Estimated by a model fitted to DFT

fcc Ac(111)/cubic Ir(100) junction by ML-r2SCAN+rVV10 → W_sep 4.42 J m⁻²
cubic NbRuSb(110)/orthorhombic Zn2SnO4(010) [spinel (110)] junction by ML-r2SCAN+rVV10 → W_sep 2.87 J m⁻²
P213 PtAl(111) on Fd-3m Si(111) by ML-r2SCAN+rVV10 (remark: this method failed a lab check: work of separation) → W_sep 3.66 J m⁻²
orthorhombic AuSn4(001)/α-W(110) junction by ML-r2SCAN+rVV10 → W_sep 2.71 J m⁻²